Learned estimates of DFT results for real and hypothetical materials

Calculations on CuIn<sub>2</sub>WO<sub>4</sub> (P2/m) with ML-r2SCAN+U yield a DFT+SOC formation energy of -1.37 eV atom⁻¹.

Calculations on Sr<sub>3</sub>BiFeO<sub>6</sub> (P2<sub>1</sub>/c) with ML-r2SCAN meta-GGA yield a DFT+SOC formation energy of -2.35 eV atom⁻¹.